Estimates, from a fitted model

# ML-estimated enthalpy of formation [eV/atom]; ML-estimated Debye temperature θ_D [kelvins]; ML-estimated melting point T_m [kelvin]; ML-estimated bulk modulus [gigapascals]
Mg2C | -0.06 795 1838 100
In5Te8 | -0.45 158 943 23
Rh4Pt | 0.01 416 2051 270
Bi0.83Cd0.17Te | -0.23 152 823 40
Au2Y | -0.81 234 1808 110
BF7K2Mn | -3.15 331 879 41
cubic Co5Gd3O12 (#230) | -2.32 493 1988 180
SnFe2Cu | 0.00 305 1221 120
MgFe2SrSe5 | -1.02 216 1225 39
RbIn6S8 | -0.83 213 1172 38
WMg3O6 | -2.79 549 2113 150
HgBr2(H2O)2 | -0.80 158 441 18
As3O5 | -1.37 245 592 18
Rb2SnBr5.95I0.05 | -1.45 127 811 12
CuFBr | -1.09 194 699 23
RbLa0.98Pr0.02S2 | -2.14 247 1758 40
TlCeSe2 | -1.56 173 1534 39
Pt2CoFe | -0.22 307 1716 220
ZnLa2 | -0.21 172 968 35
AgSb3F10 | -2.19 203 587 26
Li5Si3C3N3O10 | -2.02 561 1070 51
PrBr2 | -2.00 161 1071 21
Hf0.4Zr0.6H1.5 | -0.55 405 1545 120
Zr3P | -0.98 306 2111 130